Estimates, from a fitted model

For each compound: ML-estimated lattice constant a [Å]; ML-estimated formation energy [eV/atom]; ML-estimated Debye temperature [kelvin]; ML-estimated bulk modulus B [gigapascals]
YAs₀.₀₄₈N₀.₉₁₂ [#225] 5.291 -1.89 555 160
Cs₃Rb₀.₁Au₀.₉Se [#221] 6.72 -0.94 110 14
BaCs2Pt2N8C8 [P4/mmm] 7.30 -0.20 174 20
Zn0.3Mn2.7O4 [I41/amd] 7.25 -2.03 497 180
ZrCu₃S₄ [#215] 5.279 -0.90 283 57
Mn₀.₆Ru₂Fe₀.₄Sn [#225] 6.99 -0.19 351 200
Bi5Au3 [I4/mcm] 7.57 -0.03 128 69
CsCdAs [P63/mmc] 4.556 -0.49 171 25
Y₄PdPt [#216] 10.56 -0.83 207 74
NaTeAsO [#129] 5.068 -0.98 188 24
MgTl₃ [#221] 4.229 -0.04 105 36
In₂As₃Se₂ [#166] 6.243 -0.36 192 33
Zr6FeP2 [P-62m] 7.44 -0.88 370 130
Hf0.7Ti0.3O2 [Fm-3m] 4.825 -3.63 485 190
Ti₀.₇₇Zr₀.₂₃Te₂ [#164] 3.901 -0.83 190 29
Ca₀.₉₆Zn₀.₀₄Co₁.₂₃₅Ir₀.₆₆₅As₂ [#139] 4.039 -0.64 251 78
YbSeF [#129] 3.941 -2.98 265 80
Co₃Cu [#139] 3.070 0.02 420 170
Hf₅FeSb₃ [#193] 8.53 -0.61 260 130
Tb₂MnAl₄Ge₂ [#139] 4.158 -0.61 337 90
TlCu₄Te₃ [#123] 4.201 -0.14 150 38
ZnSn(BO₃)₂ [#148] 4.808 -2.29 565 160
Tl₄CuI₆ [#128] 9.09 -0.55 100 15
Al0.0306Au0.9894Co1.016Sn1.964 [P63/mmc] 4.106 -0.16 244 110